compound	functional	remark	electron Schottky barrier [eV]
P63/mmc Zr(10-11) on Fdd2 PdF4(100)	ML-r2SCAN+rVV10 with HSE06 band edges	this method failed a lab check	0.90
cubic PtAl(111) contact to rhombohedral GaGeTe(0001)	ML-r2SCAN+rVV10 with HSE06 band edges	this method failed a lab check	0.34